ML-r2SCAN predicts that a (010)-oriented surface of CdCu2Se4Si (space group Pna21, orthorhombic) has an ionization potential of 5.10 eV.